crystal	symmetry	system	method	remark	result
ZrSiTe/monolayer PbI2	-	-	ML-r2SCAN+rVV10	-	W_ad (unrelaxed) 0.19 J m-2
junction between Hg0.5Zn0.5Se0.5Te0.5 and AlGaSb (Al content 75%), strained to GaSb (001)	-	-	ML-HSE06 + spin-orbit coupling	this method failed a lab check	valence band offset (Hg0.5Zn0.5Se0.5Te0.5 relative to Al0.75Ga0.25Sb) -0.41 eV
SiO2(10-10) [P3221] with a ZrSiO4(110) [I41/amd] overlayer	-	-	ML-r2SCAN+rVV10 with HSE06 band edges	-	valence band offset (ZrSiO4 relative to SiO2) -0.08 eV
C2/m Ni3Sn4(001) on Cc Ga2Se3(010)	-	-	ML-r2SCAN+rVV10 with HSE06 band edges	this method failed a lab check	n-type SBH 1.02 eV
Hf2Th5Sc3InN9	Cm	-	ML-r²SCAN	-	resistivity ρ at 300 K 39.4 micro-ohm cm
CsNb3O8	P21/m	-	ML-HSE06	-	ΔH_f -2.71 eV/atom
BiAl2N3	C2/c	temperature: 300 K	ML-r²SCAN	-	isotopically pure κ_ph 19.2 W/mK
MgCd3O4	P-43m	Mn interstitial	ML-r2SCAN with HSE06 band edges	further charges may be stable	(+/0) CTL above the VBM 1.92 eV
CaGeO3 (calcium metagermanate)	C2/c	O diffusion via vacancies, ion charge: -2, path: the easiest	ML-HSE06 on a learned potential's paths	-	migration barrier 0.71 eV
InTiO3Br	C2/m	(001) surface	ML-r2SCAN+rVV10	-	IP 7.53 eV
GeS2	R-3m	(0001) surface	ML-r2SCAN+rVV10	-	surface formation energy 0.14 J m-2
PSb	P21/c	-	ML-HSE06	-	predicted E_gap 0.12 eV
BaMg2Sb2(0001) [P-3m1] with a K3Bi(0001) [P63/mmc] overlayer	-	-	ML-r2SCAN+rVV10 with HSE06 band edges	-	valence band offset (K3Bi relative to BaMg2Sb2) 0.33 eV
Fm-3m NiSi2(111) on F-43m GaAs(110)	-	-	ML-r2SCAN+rVV10 with HSE06 band edges	this method failed a lab check	n-type SBH 0.72 eV
LaY3Mg2Sn2Bi6	Pm	-	ML-r2SCAN+rVV10	-	ΔH_f -0.70 eV/atom
AgAsSe	Pca21	-	ML-r2SCAN+D4	-	bulk elastic modulus 45.5 GPa
Zr2Ti2N5	F-43m	-	ML-r²SCAN	-	ΔH_f -1.67 eV/atom
Pbcm CaNb2O4(100) on Fd-3m Si(100)	-	-	ML-r2SCAN+rVV10	this method failed a lab check	interface separation energy 1.60 J m-2
Ir9Ge28O6	P312	-	ML-r2SCAN+rVV10	-	bulk elastic modulus 126 GPa
amorphous GeO2-CaO (molar ratio 88:12)	-	-	ML-r2SCAN with HSE06's shift	a learned potential made the glass; this method failed a lab check	predicted Tauc optical gap 4.50 eV
RbMg2Se2	Im-3	-	ML-r²SCAN	-	predicted E_gap 0.00 eV
CaNiO2	P4/mmm	-	ML-r²SCAN	-	hole mass 1.10 mₑ
amorphous HfO2-Al2O3-SiO2 (molar ratio 45.5:19.8:34.7)	-	-	ML-r2SCAN+rVV10	a learned potential made the glass	density 5.45 g/cm^3
La3Ni3Sn	C2/m	-	ML-r²SCAN	-	predicted E_gap 0.00 eV